Approximate values from a learned model for materials that may not exist (not first-principles results).

With ML-r²SCAN, we obtain for the Ca2N/Ga2AsSb(110) contact an interface energy per unit area of -0.49 J m⁻².
With ML-r²SCAN, we obtain for the YB2/F-terminated diamond(110) contact an interface energy per unit area of -4.22 J m⁻².
Calculations on the TiCr2/GaSb(001) contact with ML-r²SCAN yield an interface energy per unit area of 0.57 J m⁻².
Calculations on RhGa on 6H-SiC(000-1) with ML-r²SCAN yield an interface energy per unit area of 1.48 J m⁻².
With ML-r²SCAN, we obtain for the Ti5Sn3/Si(110) contact, with Sn segregation an interface energy per unit area of 0.08 J m⁻².
Calculations on the TiSb/4H-SiC(0001) contact with ML-r²SCAN yield an interface energy per unit area of 1.53 J m⁻².
Calculations on the PdCoO2/GaSb(110) contact with ML-r²SCAN yield an interface energy per unit area of -1.81 J m⁻².
With ML-r²SCAN, we obtain for V3B2 on 4H-SiC(000-1) an interface energy per unit area of 2.74 J m⁻².
With ML-r²SCAN, we obtain for the ReSi/H-terminated diamond(111) contact an interface energy per unit area of 1.02 J m⁻².
With ML-r²SCAN, we obtain for the TaGe2/ZnSe(110) contact an interface energy per unit area of 1.22 J m⁻².
With ML-r²SCAN, we obtain for the YPt3/6H-SiC(000-1) contact an interface energy per unit area of 0.89 J m⁻².
Calculations on the Fe/ZnS(001) contact with ML-r²SCAN yield an interface energy per unit area of 3.34 J m⁻².
Calculations on the YZn/GaP(001) contact with ML-r²SCAN yield an interface energy per unit area of -1.33 J m⁻².
Calculations on Ti5Ge3 on Si(001), with segregated As with ML-r²SCAN yield an interface energy per unit area of 0.63 J m⁻².
With ML-r²SCAN, we obtain for the ScCo/ZnTe(001) contact an interface energy per unit area of 0.17 J m⁻².
Calculations on the Mo/AlSb(110) contact with ML-r²SCAN yield an interface energy per unit area of 1.18 J m⁻².
Calculations on the Er3Si5/c-BN(001) contact with ML-r²SCAN yield an interface energy per unit area of 2.86 J m⁻².
Calculations on the Ca2In/GaP(001) contact with ML-r²SCAN yield an interface energy per unit area of -0.76 J m⁻².
Calculations on the VCoSi/CdSe(000-1) contact with ML-r²SCAN yield an interface energy per unit area of 1.46 J m⁻².
Calculations on the TaV2/Ge(001) contact with ML-r²SCAN yield an interface energy per unit area of 0.37 J m⁻².
With ML-r²SCAN, we obtain for ScRh on β-Ga2O3(001) an interface energy per unit area of -2.07 J m⁻².
With ML-r²SCAN, we obtain for the YIn3/Ge(110) contact an interface energy per unit area of 0.44 J m⁻².
With ML-r²SCAN, we obtain for the ScPd3/In2AsP(110) contact an interface energy per unit area of 0.33 J m⁻².
With ML-r²SCAN, we obtain for the ScNi/Si(001) contact, with In segregation an interface energy per unit area of -0.22 J m⁻².
With ML-r²SCAN, we obtain for AuGa on Si(111) an interface energy per unit area of 0.65 J m⁻².
Calculations on the Zr2Ni/Ga2AsSb(001) contact with ML-r²SCAN yield an interface energy per unit area of -0.48 J m⁻².
Calculations on the YPt2/diamond(111) contact with ML-r²SCAN yield an interface energy per unit area of 3.65 J m⁻².
With ML-r²SCAN, we obtain for the Nb3Ir/Si(001) contact an interface energy per unit area of 0.46 J m⁻².
With ML-r²SCAN, we obtain for Y2Au on BAs(110) an interface energy per unit area of -1.04 J m⁻².
Calculations on the Mo2S3/Ga2AsSb(001) contact with ML-r²SCAN yield an interface energy per unit area of 0.40 J m⁻².
Calculations on the TiSi/diamond(111) contact with ML-r²SCAN yield an interface energy per unit area of 2.93 J m⁻².
With ML-r²SCAN, we obtain for the GdSi/InAs(110) contact an interface energy per unit area of -0.42 J m⁻².